At the ML-r²SCAN level, ε-thulium(III) sulfide shows an electronic dielectric constant of 5.66. At the ML-r2SCAN+rVV10 level, trigonal silver subfluoride (01-11)/cubic beryllium sulfide (100) (remark: this method failed a lab check) shows a work of interfacial separation of 1.52 J/m2. According to ML-r2SCAN+rVV10, Na and As on each other's sites in NaAsS2 in P-1 (charge: 0) has a close anti-site pair energy of 0.91 eV. According to ML-r²SCAN, AuAgMgBa2 in P4/nmm has a modulus of elasticity in shear of 10.7 GPa.